Machine-learning estimates, not calculations

Compound & Method & Remark & Work of separation [J/m²] \\
\hline
Fm-3m Cu(111) on I4/mcm KN3(100) & estimated r2SCAN+rVV10 & this method failed a lab check: work of separation & 0.59 \\
Pd(100)/Nb$_{3}$Si$_{2}$(100) interface & estimated r2SCAN+rVV10 & - & 4.75 \\
CrB$_{4}$(101)/TbMg(110) interface & estimated r2SCAN+rVV10 & - & 3.12 \\
Ni(001)–LaGaO$_{3}$(100) interface & estimated r2SCAN+rVV10 & this method failed a lab check: a work of adhesion's change between two substrates & 1.78 \\
MgAu(111)/Cu$_{3}$Sn(100) interface & estimated r2SCAN+rVV10 & - & 1.9 \\
Cs(100)/cubic CdS(110) interface & estimated r2SCAN+rVV10 & this method failed a lab check: work of separation & 1.06 \\
Ba$_{2}$In$_{2}$O$_{5}$(100)/cubic CdS(100) interface & estimated r2SCAN+rVV10 & - & 2.29 \\
cubic SrZrO$_{3}$(110)/ZnSe(110) interface & estimated r2SCAN+rVV10 & - & 1.15 \\
Sr(001)–Ga-ended Ti$_{2}$GaC(0001) interface & estimated r2SCAN+rVV10 & this method has passed no lab check, and failed one on pairs that react & 1.62 \\
YZn(110)/ZrS$_{3}$(001) interface & estimated r2SCAN+rVV10 & this method failed a lab check: work of separation & 2.36 \\
Ti$_{3}$AlC(100)/NbGe$_{2}$(10-10) interface & estimated r2SCAN+rVV10 & - & 3.09 \\
Pm-3m PrCd(110) on Cmc21 Ge2ON2(110) & estimated r2SCAN+rVV10 & this method failed a lab check: work of separation & 2.55 \\
ZnRh$_{2}$O$_{4}$(100)/SrSe(100) interface & estimated r2SCAN+rVV10 & - & 1.56 \\
V$_{3}$B$_{2}$(100)/Pb$_{2}$ZrTiO$_{6}$(110) [perovskite (100)] interface & estimated r2SCAN+rVV10 & this method failed a lab check: work of separation & 3.11 \\
CaBr$_{2}$(100)/BaS(100) interface & estimated r2SCAN+rVV10 & - & 0.41 \\
P63/mmc Cr2AlC(0001) on P4/mbm Nb3B2(110) & estimated r2SCAN+rVV10 & - & 5.24 \\
YGa$_{2}$(10-11)/Ti(10-11) interface & estimated r2SCAN+rVV10 & - & 3.13 \\
YCu$_{5}$(10-10)/NaTlO$_{2}$(10-14) interface & estimated r2SCAN+rVV10 & this method failed a lab check: work of separation & 3.53 \\
Ti$_{3}$AlC(100)/AuSn(10-10) interface & estimated r2SCAN+rVV10 & - & 2.33 \\
TiAl(101)–ThO$_{2}$(110) interface & estimated r2SCAN+rVV10 & this method failed a lab check: a work of adhesion's change between two substrates & 1.35 \\
Pb(111)/Nb$_{2}$Se(100) interface & estimated r2SCAN+rVV10 & - & 1.31 \\
NbO(100)/Ti$_{4}$O$_{5}$(001) interface & estimated r2SCAN+rVV10 & - & 2.36 \\
Au(001) on WB(110) (α-MoB structure) & estimated r2SCAN+rVV10 & this method has passed no lab check, and failed one on pairs that react & 2.55 \\
Pt$_{3}$Ge(101)/Ge(100) interface & estimated r2SCAN+rVV10 & this method failed a lab check: work of separation & 2.45 \\